These calculated values have been blurred a little, so none is exact

According to approximate HSE06, the Mg–F complex (Mg_In–F_i) in bixbyite In2O3 [Ia-3] (remark: Mg_In–F_i can rearrange into a lower defect; F_i can rearrange into a lower defect) has a pair binding energy (E_F at the CBM, positive means attraction) of -0.51 eV. According to approximate HSE06, the Cl–Ti complex (Cl_C–Ti_Si) in 4H-SiC has a pair binding energy (Cl_C (q = +3) + Ti_Si (q = 0) -> (Cl_C–Ti_Si) (q = +3), positive means attraction) of 0.98 eV. At the approximate HSE06 level, the Al–vacancy complex (Al_B–Vac_N) in hexagonal BN (remark: Al_B–v_N(-1) has rearranged away from the named sites) shows a pair binding energy (Al_B (q = 0) + Vac_N (q = -1) -> (Al_B–Vac_N) (q = -1), positive means attraction) of 3.5 eV. At the approximate HSE06 level, the B–N complex (B_Si–N_O) in HfSiO4 [I4_1/amd] shows a pair binding energy (B_Si (q = -1) + N_O (q = -1) -> (B_Si–N_O) (q = -2), positive means attraction) of -0.65 eV.